Machine-learning estimates, not calculations

Calculations on YGe3(010) (Cmcm) grown on Ba2PdF6(100) (Cmce) with estimated r2SCAN+rVV10 (remark: this method failed a lab check: work of separation) yield an interface separation energy of 2.51 J/m².
Calculations on PdSb2(100) (Pa-3) grown on NaCl(100) (Fm-3m) with estimated r2SCAN+rVV10 (remark: this method failed a lab check: work of separation) yield an interface separation energy of 0.2 J/m².
With estimated r2SCAN+rVV10, we obtain for Sc2C(10-10) (P-3m1) grown on LaCuO2(11-20) (R-3m) (remark: this method failed a lab check: work of separation) an interface separation energy of 1.61 J/m².
With estimated r2SCAN+rVV10, we obtain for Zr3Si(100) (P42/n) grown on ZrGe2(010) (Cmcm) an interface separation energy of 3.46 J/m².
Calculations on ScAl3(111) (Pm-3m) grown on LaS(100) (Fm-3m) with estimated r2SCAN+rVV10 yield an interface separation energy of 1.31 J/m².
Calculations on SrSn(010) (Cmcm) grown on As(0001) (R-3m) with estimated r2SCAN+rVV10 yield an interface separation energy of 0.77 J/m².
With estimated r2SCAN+rVV10, we obtain for TaN(100) (Fm-3m) grown on ScPtSb(110) (F-43m) (remark: this method failed a lab check: work of separation) an interface separation energy of 1.94 J/m².
With estimated r2SCAN+rVV10, we obtain for Nb5Te4(110) (I4/m) grown on Ta2N(10-10) (P-31m) an interface separation energy of 1.93 J/m².
Calculations on LaSb(100) (Fm-3m) grown on Ti2N(111) (P42/mnm) with estimated r2SCAN+rVV10 yield an interface separation energy of 2.01 J/m².
With estimated r2SCAN+rVV10, we obtain for Fm-3m ZrB12(100) on Pnma TcP3(100) (remark: this method failed a lab check: work of separation) an interface separation energy of 2.57 J/m².
With estimated r2SCAN+rVV10, we obtain for Ta5B6(010) (Cmmm) grown on HfGeO4(112) (I41/a) (remark: this method failed a lab check: work of separation) an interface separation energy of 2.26 J/m².
With estimated r2SCAN+rVV10, we obtain for I41/a CaMoO4(001) on Pna21 CdP2(100) an interface separation energy of 0.62 J/m².